ML-r2SCAN+rVV10 with HSE06 band edges predicts that hexagonal Ti(0001) on monoclinic ZrO₂(111̄) (remark: this method failed a lab check) has a barrier height Φ_Bn of 0.8 eV. ML-r2SCAN+U gives HgNiRu2O8 (space group C2/m) a hole effective mass m_h* of 4 m_0. an ML model of a dielectric-dependent hybrid + spin-orbit coupling predicts that K0.5Ag0.5Ta0.5Nb0.5O3/NaSbO3 on NdScO3(001) (remark: this method failed a lab check) has a conduction band offset E_c(NaSbO₃) − E_c(K₀.₅Ag₀.₅Ta₀.₅Nb₀.₅O₃) of -1.0 eV. ML-r2SCAN gives the neutral aluminum vacancy (V_Al) in AlTi₂ (space group P6₃/mmc, no. 194) (Al-rich) a defect formation energy of 3.5 eV. ML-r2SCAN predicts that Ga₉Ru₂Sr (space group P6/mmm, no. 191) has a formation energy from the elements of -0.4 eV per atom. ML-r2SCAN gives La2Mg4Ga3Al (space group P-4m2) a plasma frequency of 3.8 eV. ML-r2SCAN gives Ir₃Cu₂Ag (space group Cmcm, no. 63) an estimated band gap E_g of 0.0 eV. ML-r2SCAN+rVV10 with HSE06 band edges gives hexagonal Ti₂GaC(0001) on trigonal CaCd₂Sb₂(101̄1) (remark: this method failed a lab check) a barrier height Φ_Bn of 0.1 eV. ML-HSE06 + spin-orbit coupling predicts that the junction between In₀.₁₈₇₅Al₀.₅₆₂₅Ga₀.₂₅P and InGaAs (In content 43.75%) grown on InP(001) (remark: this method failed a lab check) has a valence band offset E_v(In₀.₁₈₇₅Al₀.₅₆₂₅Ga₀.₂₅P) − E_v(In₀.₄₃₇₅Ga₀.₅₆₂₅As) of -0.4 eV. ML-r2SCAN predicts that Rh₆Pd₃NiZn₄ (space group C2/m, no. 12) has a bulk modulus K of 199 GPa. ML-HSE06 predicts that carbon at the oxygen position (C_O) in GaSr₂SbO₆ (space group I4/m, no. 87) (remark: further charges may be stable) has an ε(+1/0) − E_v of 2.7 eV. ML-r2SCAN with HSE06 band edges predicts that Lu on Ta's site in Ba3MgTa2O9 (space group P-3m1) (in the growth that favours it most) (remark: further charges may be stable) has a formation energy ΔE_f with the Fermi level at the center of the bandgap of -0.2 eV. ML-RPBE predicts that the (101) MnLaO surface (space group P4/nmm, no. 129) has a DFT (RPBE) adsorption energy for O* of -2.1 eV. ML-r2SCAN+D3 predicts that amorphous S-As-Sb (28 at.% As and 8 at.% Sb, balance S) (remark: a learned potential made the glass) has an estimated band gap (tail states excluded) of 2.0 eV. ML-r2SCAN predicts that Na₅LuP₆W₇O₄₀ (space group P1̄, no. 2) has a hole effective mass m_h* of 15 m_0. ML-r2SCAN predicts that AlCu₄S₄ (space group I4̄2m, no. 121) has a bulk modulus K of 91 GPa. ML-HSE06 with spin-orbit coupling where it matters, over all directions predicts that Sn₂Ag₃Ge₃P₆ (space group I4̄3m, no. 217) (carriers: electrons) has an electron effective mass of 0.24 m_0. ML-r2SCAN gives InRb (space group P6₃/mmc, no. 194) a plasma frequency of 1.0 eV. ML-HSE06 + spin-orbit coupling gives GaAs/GaAs0.5P0.5 on InP(110) (remark: this method failed a lab check) a valence band offset E_v(GaAs) − E_v(GaAs₀.₅P₀.₅) of 0.1 eV. ML-HSE06 predicts that VBi₉O₁₆ (space group P4̄, no. 81) has an estimated band gap E_g of 3.5 eV. ML-r2SCAN predicts that Sn₂ULi₃S₆ (space group C2/c, no. 15) has an electron effective mass of 11 m_0. ML-r2SCAN+rVV10 predicts that the (310) Bi₃Mg₂Ba₂ surface (space group C2/m, no. 12) has a surface energy of 0.6 J m-2. ML-r2SCAN with hybrid band edges gives 4H-SiC with an a-Hf₀.₈In₀.₂O₁.₉ overlayer (remark: a learned potential made the glass; this method failed a lab check) a conduction-band offset ΔE_c (Hf₀.₈In₀.₂O₁.₉ minus 4H-SiC) of 0.0 eV. ML-r2SCAN gives Al₉V₄Si₃Mo₂C₁₂ (space group C222, no. 21) a shear modulus G of 146 GPa.